ML estimates for materials that may not exist (not calculations):

We ran ML-r²SCAN+rVV10 with HSE06 band edges on R-3m LiRhO2(10-14) on Fm-3m PbS(100) and found that its valence-band offset (film minus the substrate) is -0.86 eV.

When R-3m RbDyO2(0001) on P-3m1 Mg3Sb2(0001), fit 3 is calculated with ML-r²SCAN+rVV10 with HSE06 band edges (remark: 4f levels left out), the valence-band offset (film minus the substrate) is 0.12 eV.

We ran ML-r²SCAN+rVV10 with HSE06 band edges on Fd-3m Ge(110) on Cmc21 Si2N2O(100) and found that its valence-band offset (film minus the substrate) is 2.76 eV.

We ran ML-r²SCAN+rVV10 with HSE06 band edges on Ia-3 Lu2O3(100) on R-3m Ba3P2O8(0001), fit 2 and found that its valence-band offset (film minus the substrate) is 0.69 eV.

We ran ML-r²SCAN+rVV10 with HSE06 band edges on P-3m1 HfS2(0001) on Fd-3m Ge(100) and found that its valence-band offset (film minus the substrate) is -1.44 eV.

We ran ML-r²SCAN+rVV10 with HSE06 band edges on R3c BiAlO3(11-20) on Cmcm InI(001) and found that its valence-band offset (film minus the substrate) is -2.57 eV.

When a cubic CuI (111)A/LaTaO4 (001) stack is calculated with ML-r²SCAN+rVV10 with HSE06 band edges, the valence-band offset (film minus the substrate) is 2.87 eV.

We ran ML-r²SCAN+rVV10 with HSE06 band edges on a CaMnO3 (001)/MgO (100) stack and found that its valence-band offset (film minus the substrate) is -0.78 eV.

We ran ML-r²SCAN+rVV10 with HSE06 band edges on a XeF4 (10-2)/CsPbCl3 (110) stack and found that its valence-band offset (film minus the substrate) is -3.82 eV.

When a CuBr (110)/Si (100) stack, coincidence cell 3 is calculated with ML-r²SCAN+rVV10 with HSE06 band edges, the valence-band offset (film minus the substrate) is -0.51 eV.

When a RuSi (100)/Rb2S (111) stack is calculated with ML-r²SCAN+rVV10 with HSE06 band edges, the valence-band offset (film minus the substrate) is 1.70 eV.

When an InP (110)/RbPrSe2 (10-14) stack is calculated with ML-r²SCAN+rVV10 with HSE06 band edges (remark: 4f levels left out), the valence-band offset (film minus the substrate) is 0.45 eV.

We ran ML-r²SCAN+rVV10 with HSE06 band edges on F-43m BP(110) on R-3 BaSnF6(11-20) and found that its valence-band offset (film minus the substrate) is 5.83 eV.

We ran ML-r²SCAN+rVV10 with HSE06 band edges on Cmc21 Cs2Se3(110) on Fm-3m NaBr(100) and found that its valence-band offset (film minus the substrate) is 2.29 eV.

When a Sr3SiO5 (101)/SrWO4 (101) stack is calculated with ML-r²SCAN+rVV10 with HSE06 band edges, the valence-band offset (film minus the substrate) is 1.87 eV.

We ran ML-r²SCAN+rVV10 with HSE06 band edges on a Zn2SnO4 (100) [spinel (110)]/triclinic HfZrO4 (001) [baddeleyite (001)] stack, coincidence cell 2 and found that its valence-band offset (film minus the substrate) is 0.71 eV.

When a Cu2O (111)/orthorhombic BaTiO3 (100) stack is calculated with ML-r²SCAN+rVV10 with HSE06 band edges, the valence-band offset (film minus the substrate) is 2.18 eV.

We ran ML-r²SCAN+rVV10 with HSE06 band edges on a RbLuS2 (0001)/Ba3SiO5 (001) stack and found that its valence-band offset (film minus the substrate) is 0.07 eV.

When a SrBiO3 (010)/ferroelectric orthorhombic ZrO2 (110) stack is calculated with ML-r²SCAN+rVV10 with HSE06 band edges, the valence-band offset (film minus the substrate) is 1.66 eV.

When a ScNiSb (110)/SrO (100) stack, coincidence cell 2 is calculated with ML-r²SCAN+rVV10 with HSE06 band edges, the valence-band offset (film minus the substrate) is 3.35 eV.

When a RbSmO2 (10-11)/Ag2BaS2 (0001) stack is calculated with ML-r²SCAN+rVV10 with HSE06 band edges (remark: 4f levels left out), the valence-band offset (film minus the substrate) is -1.09 eV.

When a LiC (011)/BeO2H2 (011) stack is calculated with ML-r²SCAN+rVV10 with HSE06 band edges, the valence-band offset (film minus the substrate) is 1.93 eV.

When R-3m RbErO2(0001) on R-3m Sr2NBr(10-14) is calculated with ML-r²SCAN+rVV10 with HSE06 band edges (remark: 4f levels left out), the valence-band offset (film minus the substrate) is 1.51 eV.

When a Ga3PO7 (11-20)/rhombohedral LaAlO3 (01-12) stack is calculated with ML-r²SCAN+rVV10 with HSE06 band edges, the valence-band offset (film minus the substrate) is -1.66 eV.

When a La2O2Te (103)/LiH (100) stack is calculated with ML-r²SCAN+rVV10 with HSE06 band edges, the valence-band offset (film minus the substrate) is 0.94 eV.

We ran ML-r²SCAN+rVV10 with HSE06 band edges on an orthorhombic BaTiO3 (010)/Cs2O (10-14) stack, coincidence cell 2 and found that its valence-band offset (film minus the substrate) is -2.37 eV.

We ran ML-r²SCAN+rVV10 with HSE06 band edges on a LiBr (100)/TiO2 (100) (P4_2/mnm) stack, coincidence cell 3 and found that its valence-band offset (film minus the substrate) is 1.25 eV.

We ran ML-r²SCAN+rVV10 with HSE06 band edges on P4/nmm WO3(001) on I41/amd HfSiO4(101) and found that its valence-band offset (film minus the substrate) is -1.42 eV.

We ran ML-r²SCAN+rVV10 with HSE06 band edges on a KZnF3 (100)/NaCl (100) stack and found that its valence-band offset (film minus the substrate) is -0.78 eV.

When Fm-3m Rb2S(110) on Pmc21 ScAlN2(100) [wurtzite (11-20)], fit 2 is calculated with ML-r²SCAN+rVV10 with HSE06 band edges, the valence-band offset (film minus the substrate) is -0.42 eV.

We ran ML-r²SCAN+rVV10 with HSE06 band edges on a TaON (100)/GeSe (100) stack and found that its valence-band offset (film minus the substrate) is -2.49 eV.

When Pm-3m CsHgF3(100) on R-3m Sb2Te3(0001), fit 2 is calculated with ML-r²SCAN+rVV10 with HSE06 band edges, the valence-band offset (film minus the substrate) is -1.32 eV.